* Pd5GaAs (P4/mmm): ML-DFT-r2SCAN room-temperature resistivity 16 μΩ-cm